Estimates from a network trained on simulations for possibly hypothetical materials

Formula & Space group & Functional & Zero point energy [meV/atom] \\
\hline
CaHg2STe2 & No. 36 & ML-r2SCAN+rVV10 & 21.4 \\
BaCa12O4P3Sb3 & No. 107 & ML-r²SCAN & 36.7 \\